Task: estimate the ML-r2SCAN with HSE06's shift result for a-(SiO2)0.557(Y2O3)0.19(GeO2)0.177(B2O3)0.076 (remark: a learned potential made the glass; this method failed a lab check).
Answer: estimated Tauc gap 6.00 eV

Task: estimate the ML-r2SCAN with HSE06's shift result for a-(Al2O3)0.408(ZrO2)0.521(HfO2)0.07 (remark: a learned potential made the glass; this method failed a lab check).
Answer: estimated Tauc gap 5.45 eV